# Machine-learning estimates for possibly hypothetical materials (not simulated directly)

When glassy SbSe (atomic ratio Sb:Se = 13:87) is calculated with an ML model of a learned potential, the mass density ρ_m is 4.49 g/cm³.
We ran ML-r2SCAN on Co2BPSe6 (P2_1/c) and found that its predicted E_gap is 0.69 eV.
We ran ML-HSE06 on TlAgThCl6 (P-31c) and found that its high-frequency dielectric constant is 3.14.
We ran ML-r2SCANh on TiSi2As2SeS (Fmmm) and found that its high-frequency dielectric constant is 9.5.
We ran ML-GW (G₀W₀@r2SCAN) on RbSrTl2GaPo4 (Imma) and found that its predicted E_gap is 1.03 eV.
We ran ML-HSE06 on glassy GaGeSeS (atomic ratio Ga:Ge:Se:S = 15:40:39:6) (remark: a learned potential made the glass) and found that its predicted band gap excluding tail states is 1.84 eV.
We ran ML-r2SCAN+rVV10 on glassy Ge23.9Si7.4In2.4O66.3 (remark: a learned potential made the glass) and found that its E_form is -1.98 eV per atom.
When LiMnF5 (Pmmn) is calculated with ML-r2SCAN+U, the hole effective mass m_p* is 6.6 m_0.
When NiIrSi(101) surface (Pnma) is calculated with ML-RPBE, the E_ads of CO (RPBE) is -1.96 eV.
When a NiB/GaAs(110) Schottky contact is calculated with ML-r2SCAN, the areal energy density of the interface is 1.02 J m⁻².
When Rh2Ir7FeSn8Bi2 (R-3m) is calculated with ML-r2SCAN, the predicted E_gap is 0.00 eV.
We ran ML-r2SCAN on Fr2LiAlAs2 (Ibam) and found that its static dielectric constant is 12.2.
We ran ML-r2SCAN+rVV10 on Li2MgCl4(110) surface (P4_122) and found that its surface energy σ is 0.37 J m⁻².
When a dilute solid solution of antimony in Mn (manganese metal) (I-43m) is calculated with ML-r2SCAN, the solution energy relative to the elemental solute is -0.29 eV.
We ran ML-r2SCAN on W4MoCr(001) surface (P4/mmm) and found that its surface energy σ is 3.56 J m⁻².
When SbB2O3F3 (C2) is calculated with ML-r2SCAN+rVV10, the electron effective mass is 1.39 m_0.